1. Sr4ScRh in C2: ML-r2SCAN root-mean-square Fermi velocity 2.5 ×10⁵ m/s
2. PrGa<sub>2</sub>Ge<sub>2</sub> in I4/mmm, tetragonal: ML-r2SCAN root-mean-square Fermi velocity 9 ×10⁵ m/s
3. CaZrMg in P4/nmm, tetragonal: ML-r2SCAN root-mean-square Fermi velocity 3.8 ×10⁵ m/s
4. YTa<sub>2</sub>N<sub>4</sub> in Cmcm, orthorhombic: ML-r2SCAN root-mean-square Fermi velocity 4.7 ×10⁵ m/s